# Neural-network predictions for materials that may not exist (not simulated directly)

ML-r2SCAN+rVV10 shifted to the HSE06 gap run on ordered Ca0.5Sr0.5Br2 [R-3m] finished: coefficient of direct absorption for 589 nm light = 0 per μm
ML-r2SCAN+U shifted to the HSE06 gap run on Ba2V3Sb2AsO16 [Pmm2] finished: coefficient of direct absorption for 589 nm light = 0 per μm
ML-r2SCAN shifted to the HSE06 gap run on francium hafnium fluoride Fr2HfF6 [P-62m] finished: coefficient of direct absorption for 589 nm light = 0 per μm
ML-r2SCAN+rVV10 shifted to the HSE06 gap run on C11H12Cl2N2OS [P-1] finished: coefficient of direct absorption for 589 nm light = 0 per μm
ML-r2SCAN shifted to the HSE06 gap run on BiK2MoO8P [Ibca] finished: coefficient of direct absorption for 589 nm light = 0 per μm
ML-r2SCAN+rVV10 shifted to the HSE06 gap run on C12H12CuBrO3S [P21] finished: coefficient of direct absorption for 589 nm light = 0 per μm
ML-r2SCAN+U shifted to the HSE06 gap run on AsFO4V [P212121] finished: coefficient of direct absorption for 589 nm light = 0 per μm
ML-r2SCAN shifted to the HSE06 gap run on HgO4RbTe [I-4] finished: coefficient of direct absorption for 589 nm light = 0 per μm
ML-r2SCAN+rVV10 shifted to the HSE06 gap run on cesium indium phosphide Cs3In2P3 [P21/m] finished: coefficient of direct absorption for 589 nm light = 2 per μm
ML-r2SCAN+rVV10 shifted to the HSE06 gap run on Ge14H14N2Na2O5 [Pc] finished: coefficient of direct absorption for 589 nm light = 0 per μm
ML-r2SCAN+rVV10 shifted to the HSE06 gap run on Cl4Lu3O4U [Amm2] finished: coefficient of direct absorption for 589 nm light = 0 per μm
ML-r2SCAN shifted to the HSE06 gap run on GdK3O6Sb2 [P-3m1] finished: coefficient of direct absorption for 589 nm light = 0 per μm
ML-r2SCAN+rVV10 shifted to the HSE06 gap run on ordered Bi2Te2.5Se0.5 [Cm] finished: coefficient of direct absorption for 589 nm light = 76 per μm
ML-r2SCAN shifted to the HSE06 gap with spin–orbit coupling run on LiCr2PoI5 [C2/m] finished: coefficient of direct absorption for 589 nm light = 6 per μm
ML-r2SCAN+U shifted to the HSE06 gap run on sodium manganese gallium oxide Na2MnGa2O6 [C2/m] finished: coefficient of direct absorption for 589 nm light = 0 per μm
ML-r2SCAN shifted to the HSE06 gap run on strontium lanthanum tantalum oxide Sr2LaTaO6 [C2/m] finished: coefficient of direct absorption for 589 nm light = 0 per μm
ML-r2SCAN+rVV10 shifted to the HSE06 gap run on AlSSe [P-1] finished: coefficient of direct absorption for 589 nm light = 0 per μm
ML-r2SCAN+U shifted to the HSE06 gap run on Fe2AlO2(LuO3) [Imma] finished: coefficient of direct absorption for 589 nm light = 0 per μm
ML-r2SCAN shifted to the HSE06 gap run on rubidium magnesium mercury fluoride Rb3Mg2HgF9 [P-3m1] finished: coefficient of direct absorption for 589 nm light = 0 per μm
ML-r2SCAN+U+rVV10 shifted to the HSE06 gap run on C6H20KNiO16 [P-1] finished: coefficient of direct absorption for 589 nm light = 0 per μm
ML-r2SCAN+rVV10 shifted to the HSE06 gap run on Cs2RbSbSe4 [P2/m] finished: coefficient of direct absorption for 589 nm light = 0 per μm
ML-r2SCAN shifted to the HSE06 gap with spin–orbit coupling run on Sr3Bi2Te6 [R-3m] finished: coefficient of direct absorption for 589 nm light = 36 per μm
ML-r2SCAN+rVV10 shifted to the HSE06 gap run on strontium calcium manganese fluoride Sr3Ca2Mn5F20 [P-1] finished: coefficient of direct absorption for 589 nm light = 0 per μm
ML-r2SCAN shifted to the HSE06 gap run on barium technetium fluoride BaTcF6 [R-3m] finished: coefficient of direct absorption for 589 nm light = 0 per μm
ML-r2SCAN shifted to the HSE06 gap run on sodium lithium tantalum sulfide NaLi3Ta4S12 [Pbcn] finished: coefficient of direct absorption for 589 nm light = 2 per μm
ML-r2SCAN+U shifted to the HSE06 gap run on gallium titanium oxide GaTi2O5 [C2/c] finished: coefficient of direct absorption for 589 nm light = 11 per μm
ML-r2SCAN shifted to the HSE06 gap run on Cs5F2NbO4 [Amm2] finished: coefficient of direct absorption for 589 nm light = 0 per μm
ML-r2SCAN shifted to the HSE06 gap run on BaCa2Cl2O10 [Cc] finished: coefficient of direct absorption for 589 nm light = 0 per μm
ML-r2SCAN+rVV10 shifted to the HSE06 gap run on C13H11BrTi2O [P-1] finished: coefficient of direct absorption for 589 nm light = 0 per μm
ML-r2SCAN shifted to the HSE06 gap run on yttrium zirconium fluoride YZrF7 [P21] finished: coefficient of direct absorption for 589 nm light = 0 per μm
ML-r2SCAN+U shifted to the HSE06 gap run on Tl3MoF6 [P21/c] finished: coefficient of direct absorption for 589 nm light = 0 per μm
ML-r2SCAN+U shifted to the HSE06 gap run on LuCu6Ta7O22 [Pmc21] finished: coefficient of direct absorption for 589 nm light = 0 per μm